Formula & Functional & Remark & Band offset CBM(In$_{0.25}$Al$_{0.75}$As$_{0.4375}$Sb$_{0.5625}$) − CBM(In$_{0.25}$Ga$_{0.75}$As) [eV] \\
\hline
In$_{0.25}$Ga$_{0.75}$As/In$_{0.25}$Al$_{0.75}$As$_{0.4375}$Sb$_{0.5625}$, (001) orientation, at the in-plane lattice constant of GaAs & ML-HSE06 + spin-orbit coupling & this method failed a lab check & 0.32 \\